{"formula": "WTe2", "sg": "P63/mmc", "case": "Te on W's site", "xc": "ML-DD-RSH-CAM", "remark": "further charges may be stable", "E(0/-1) - E_VBM [eV]": 0.81}
{"formula": "MgBeZn14Se16", "sg": "No. 12", "case": "Se-on-Mg antisite", "xc": "ML-DD-RSH-CAM", "remark": "further charges may be stable", "E(0/-1) - E_VBM [eV]": 2.06}
{"formula": "Ag2CdGeTe3Se", "sg": "Cm", "case": "Al on Ge's site", "xc": "ML-DD-RSH-CAM", "remark": "further charges may be stable", "E(0/-1) - E_VBM [eV]": 0.02}
{"formula": "LuTaO4", "sg": "No. 15", "case": "Ti atom occupying a Ta lattice site", "xc": "ML-DFT-HSE06", "remark": "further charges may be stable", "E(0/-1) - E_VBM [eV]": 0.94}
{"formula": "Mg4As6N12O", "sg": "No. 217", "case": "C atom occupying a N lattice site", "xc": "ML-DFT-HSE06", "remark": "further charges may be stable", "E(0/-1) - E_VBM [eV]": 2.51}
{"formula": "PbSr2MgSi2O8", "sg": "P-3m1", "case": "Ce on Sr's site", "xc": "ML-r²SCAN with HSE06 band edges", "remark": "further charges may be stable", "E(0/-1) - E_VBM [eV]": 4.95}
{"formula": "BaSm2PtO5", "sg": "No. 127", "case": "Cl atom occupying an O lattice site", "xc": "ML-DD-RSH-CAM", "remark": "further charges may be stable; 4f levels left out", "E(0/-1) - E_VBM [eV]": 3.78}
{"formula": "Na4GeO4", "sg": "No. 2", "case": "Al atom occupying a Ge lattice site", "xc": "ML-r²SCAN with HSE06 band edges", "remark": "further charges may be stable", "E(0/-1) - E_VBM [eV]": 2.44}
{"formula": "Ni3VS4", "sg": "P-43m", "case": "V vacancy", "xc": "ML-DFT-HSE06", "remark": "further charges may be stable", "E(0/-1) - E_VBM [eV]": 0.74}
{"formula": "CaBr2·6H2O", "sg": "No. 150", "case": "missing H atom", "xc": "ML-r²SCAN with HSE06 band edges", "remark": "further charges may be stable", "E(0/-1) - E_VBM [eV]": 1.29}
{"formula": "ZnS", "sg": "No. 156", "case": "Th atom occupying a Zn lattice site", "xc": "ML-r²SCAN with HSE06 band edges", "remark": "further charges may be stable", "E(0/-1) - E_VBM [eV]": 3.46}
{"formula": "CuGeAsS", "sg": "R3m", "case": "N on S's site", "xc": "ML-r²SCAN with HSE06 band edges", "remark": "further charges may be stable", "E(0/-1) - E_VBM [eV]": 0.03}
{"formula": "ZnInGaS4", "sg": "No. 82", "case": "missing Zn atom", "xc": "ML-DFT-HSE06", "remark": "further charges may be stable", "E(0/-1) - E_VBM [eV]": 1.11}
{"formula": "AlScO3", "sg": "No. 73", "case": "Mn atom occupying an Al lattice site", "xc": "ML-DD-RSH-CAM", "remark": "further charges may be stable", "E(0/-1) - E_VBM [eV]": 3.95}
{"formula": "CdGa4Sb4Se", "sg": "No. 160", "case": "Ag atom occupying a Ga lattice site", "xc": "ML-r²SCAN+rVV10 with HSE06 band edges", "remark": "further charges may be stable", "E(0/-1) - E_VBM [eV]": 0.00}
{"formula": "RbBCr2O8", "sg": "No. 12", "case": "As atom occupying a Cr lattice site", "xc": "ML-r²SCAN with HSE06 band edges", "remark": "further charges may be stable", "E(0/-1) - E_VBM [eV]": 1.97}
{"formula": "BS2", "sg": "No. 14", "case": "P atom occupying a S lattice site", "xc": "ML-r²SCAN+rVV10 with HSE06 band edges", "remark": "further charges may be stable", "E(0/-1) - E_VBM [eV]": 2.10}
{"formula": "GaAl3N4", "sg": "No. 215", "case": "Bi atom occupying an Al lattice site", "xc": "ML-DFT-HSE06", "remark": "further charges may be stable", "E(0/-1) - E_VBM [eV]": 4.29}
{"formula": "CaSe2O5", "sg": "No. 60", "case": "O self-interstitial", "xc": "ML-DFT-HSE06", "remark": "further charges may be stable", "E(0/-1) - E_VBM [eV]": 2.11}
{"formula": "CuSnF6", "sg": "No. 148", "case": "missing F atom", "xc": "ML-r²SCAN with HSE06 band edges", "remark": "further charges may be stable", "E(0/-1) - E_VBM [eV]": 3.68}
{"formula": "monoclinic ZnWO4", "case": "Nb atom occupying a W lattice site", "xc": "ML-DD-RSH-CAM", "remark": "further charges may be stable", "E(0/-1) - E_VBM [eV]": 1.71}
{"formula": "MgHgSe2", "sg": "No. 160", "case": "Se-on-Hg antisite", "xc": "ML-r²SCAN+rVV10 with HSE06 band edges", "remark": "further charges may be stable", "E(0/-1) - E_VBM [eV]": 1.20}
{"formula": "Ba5TiAg2As2Se5", "sg": "I222", "case": "Ba vacancy", "xc": "ML-r²SCAN+rVV10 with HSE06 band edges", "remark": "further charges may be stable", "E(0/-1) - E_VBM [eV]": 0.12}
{"formula": "columbite-type ZnV2O6", "case": "vanadium self-interstitial", "xc": "ML-r²SCAN with HSE06 band edges", "remark": "further charges may be stable", "E(0/-1) - E_VBM [eV]": 2.89}
{"formula": "Cs4K2SbAs", "sg": "No. 187", "case": "As self-interstitial", "xc": "ML-DFT-HSE06", "remark": "further charges may be stable", "E(0/-1) - E_VBM [eV]": 0.69}
{"formula": "LiBeAs", "sg": "No. 14", "case": "Cu atom occupying a Li lattice site", "xc": "ML-DD-RSH-CAM", "remark": "further charges may be stable", "E(0/-1) - E_VBM [eV]": 1.79}
{"formula": "Be20PoS19", "sg": "No. 82", "case": "Nb atom occupying a Be lattice site", "xc": "ML-r²SCAN+rVV10 with HSE06 band edges", "remark": "further charges may be stable", "E(0/-1) - E_VBM [eV]": 2.95}
{"formula": "Sr2SiO4", "sg": "No. 14", "case": "Mg atom occupying a Si lattice site", "xc": "ML-DFT-HSE06", "remark": "further charges may be stable", "E(0/-1) - E_VBM [eV]": 1.36}
{"formula": "Ba8Hf3Ta4O24", "sg": "I4/mmm", "case": "Cs on Hf's site", "xc": "ML-r²SCAN with HSE06 band edges", "remark": "further charges may be stable", "E(0/-1) - E_VBM [eV]": 1.02}
{"formula": "NaAlSiO4", "sg": "P21/m", "case": "C on O's site", "xc": "ML-DD-RSH-CAM", "remark": "further charges may be stable", "E(0/-1) - E_VBM [eV]": 5.81}
{"formula": "Sn3GeO8", "sg": "No. 71", "case": "N atom occupying an O lattice site", "xc": "ML-r²SCAN with HSE06 band edges", "remark": "further charges may be stable", "E(0/-1) - E_VBM [eV]": 2.40}
{"formula": "MgInSiS4", "sg": "No. 82", "case": "Ge atom occupying an In lattice site", "xc": "ML-DFT-HSE06", "remark": "further charges may be stable", "E(0/-1) - E_VBM [eV]": 1.47}